Estimates, from a fitted model

For each compound: ML-estimated band gap [eV]; ML-estimated modulus of elasticity [GPa]; ML-estimated atomic volume Ω [Å³]; ML-estimated Debye temperature θ_D [K]
GaAs0.96P0.04O4 | 5.41 58 13.55 333
KGeCr2.97B0.03O7 | 2.73 150 12.03 517
CsTbTe3Hg | 1.69 30.9 36.7 128
WO1.83Se0.17 | 1.09 230 11.63 398
ZnHg(SCAs)4 | 2.27 19.7 22.4 164
Ba0.9Sr0.1PbO3 [#74] | 1.69 129 15.57 332
Rb0.74Gd2Cu3.26S5 | 2.09 81 20.0 267
Ba1.95Sr0.05Dy2Zn0.2S5.2 | 2.76 78 26.3 257
LaInTe3 | 0.71 47.6 33.1 180
DyBr0.85I0.15O | 4.97 65 20.8 224
SnCl1.94F0.06 | 3.90 23.3 26.8 165
Ba2ZrSnO6 | 4.53 247 14.33 519
ZnN4Cl2O8 | 3.35 23.6 14.83 237
RbLi2I3O8.91S0.09 | 4.24 40.2 15.54 245
Rb2LiYbBr6 [#125] | 3.12 23.0 32.6 146
Ge0.3N0.7 | 3.52 440 9.16 831